{"formula": "fcc Rh", "case": "dilute As impurity", "xc": "ML-r2SCAN", "dissolution energy from the elemental solute [eV]": -0.21}
{"formula": "CdSb2", "sg": "P2_1/c, No. 14", "xc": "ML-r2SCAN+rVV10", "formation enthalpy [eV/atom]": -0.03}
{"formula": "Li7N2At", "sg": "R3m, No. 160", "xc": "ML-HSE06", "estimated energy gap [eV]": 2.52}
{"formula": "C2/m CuAl(001)/Pmn2_1 Cu2MgSiS4(110)", "xc": "ML-r2SCAN+rVV10", "remark": "this method failed a lab check", "W_sep [J/m²]": 1.02}